Surrogate-model predictions

With estimated r2SCAN+rVV10, we obtain for TbHg(100)/ZrS₂(0001) (remark: this method failed a lab check: work of separation) a work of separation of 2.65 J/m^2. With estimated r2SCAN+rVV10, we obtain for Hf₃AlN(021)/Ac(110) a work of separation of 2.06 J/m^2. With estimated r2SCAN+rVV10, we obtain for I4/mcm Ni2B(211) on Pnma Ni2Ge(100) a work of separation of 3.6 J/m^2. With estimated r2SCAN+rVV10, we obtain for Pnma Ni2Si(100) on Pm-3n V3Sb(110) a work of separation of 5.18 J/m^2. Calculations on Ti(10-10)/ZrGeO₄(001) with estimated r2SCAN+rVV10 (remark: this method failed a lab check: work of separation) yield a work of separation of 3.19 J/m^2. With estimated r2SCAN+rVV10, we obtain for Bi(0001)/Fe(100) a work of separation of 1.75 J/m^2. With estimated r2SCAN+rVV10, we obtain for HoTl(110)/LaPt₂(110) a work of separation of 2.87 J/m^2. With estimated r2SCAN+rVV10, we obtain for Ti₅Se₄(100)/TaB(010) a work of separation of 2.27 J/m^2. Calculations on Pm-3m TmIn3(100) on Im-3m Ir3Ge7(110) with estimated r2SCAN+rVV10 yield a work of separation of 2.38 J/m^2. With estimated r2SCAN+rVV10, we obtain for Mo₅Si₃(110)/MgAu(110) a work of separation of 2.59 J/m^2. Calculations on P42/n Nb3Si(100) on P41212 SiO2(100) with estimated r2SCAN+rVV10 (remark: this method failed a lab check: work of separation) yield a work of separation of 2.64 J/m^2. With estimated r2SCAN+rVV10, we obtain for Cu(111) in contact with YB₂(10−11) (remark: this method has passed no lab check, and failed one on pairs that react) a work of separation of 2.78 J/m^2. With estimated r2SCAN+rVV10, we obtain for Pd₂Ge(10-10)/BaHI(001) (remark: this method failed a lab check: work of separation) a work of separation of 0.61 J/m^2. Calculations on Ge(110)/LaTaO₄(100) with estimated r2SCAN+rVV10 yield a work of separation of 0.77 J/m^2. Calculations on Hf₃AlN(010)/WB(001) with estimated r2SCAN+rVV10 yield a work of separation of 4.72 J/m^2. With estimated r2SCAN+rVV10, we obtain for LaRh(010)/Ta₂Si(211) a work of separation of 2.54 J/m^2. Calculations on MoC(10-10)/Ti₂C(100) with estimated r2SCAN+rVV10 yield a work of separation of 4.55 J/m^2. With estimated r2SCAN+rVV10, we obtain for Mo₂N(001)/NdPdBi(100) (remark: this method failed a lab check: work of separation) a work of separation of 2.11 J/m^2. Calculations on Ti(0001)/GeSe(001) with estimated r2SCAN+rVV10 (remark: this method failed a lab check: work of separation) yield a work of separation of 3.12 J/m^2. With estimated r2SCAN+rVV10, we obtain for DyCl₃(021)/HfSe₃(10-1) a work of separation of 0.34 J/m^2. Calculations on LaNi₂(100)/LiOH(001) with estimated r2SCAN+rVV10 (remark: this method failed a lab check: work of separation) yield a work of separation of 0.83 J/m^2. With estimated r2SCAN+rVV10, we obtain for Yb(100)/SrZrN₂(10-14) (remark: this method failed a lab check: work of separation) a work of separation of 1.05 J/m^2. With estimated r2SCAN+rVV10, we obtain for CrB(010)/PaN(111) a work of separation of 4.79 J/m^2. Calculations on Pm-3m TmMg(100) on Pm-3m RuAl(100) with estimated r2SCAN+rVV10 yield a work of separation of 4.51 J/m^2.